{"compound": "orthorhombic Sn7SiO16", "space_group": "Immm", "method": "ML-r2SCAN", "remark": "without LO-TO splitting", "highest Γ-point phonon frequency [cm^-1]": 808}
{"compound": "orthorhombic Al2Ge2RuO9(111) surface", "space_group": "Cmcm", "system": "from the bulk band edges", "method": "ML-HSE06", "IP [eV]": 7.4}
{"compound": "a-Sn0.66Zn0.19Mg0.15O1.66", "method": "ML-r2SCAN", "remark": "a learned potential made the glass", "low-frequency dielectric constant": 14}
{"compound": "orthorhombic Pr3Mn6Ni12Rh", "space_group": "Fmm2", "method": "ML-r2SCAN", "Drude plasma energy ħΩ_p [eV]": 2.3}
{"compound": "monoclinic Sr7Mg5Ge5N7", "space_group": "P2_1/m", "method": "ML-r2SCAN", "predicted energy gap [eV]": 0.0}
{"compound": "rhombohedral CoCu7Al6", "space_group": "R-3m", "method": "ML-r2SCAN", "ΔH_f [eV/atom]": -0.2}
{"compound": "Pd2InPt3Zn4", "space_group": "P-4m2", "method": "ML-r2SCAN", "ΔH_f [eV/atom]": -0.6}
{"compound": "trigonal Fe2RhF9", "space_group": "P-3m1", "method": "ML-HSE06", "ε_∞": 2.8}